Machine-learning estimates, not calculations

Within surrogate r²SCAN+rVV10, a film of CuTe (001) (Pmmn) on Dy2O2Te (101) (I4/mmm) (remark: this method failed a lab check: work of separation) is found to have an ideal work of separation (W_sep) of 0.39 J/m².
a film of Ti2AlC (0001) (P6_3/mmc) on BaMg2Sb2 (0001) (P-3m1) was studied in surrogate r²SCAN+rVV10 (remark: this method failed a lab check: work of separation), where its ideal work of separation (W_sep) equals 2.28 J/m².
Within surrogate r²SCAN+rVV10, a film of ZnSnP2 (101) (I-42d) on BaZnO2 (01-12) (P3_121) is found to have an ideal work of separation (W_sep) of 1.36 J/m².
Within surrogate r²SCAN+rVV10, a film of VN (100) (Fm-3m) on GaSb (100) (F-43m) (remark: this method failed a lab check: work of separation) is found to have an ideal work of separation (W_sep) of 0.78 J/m².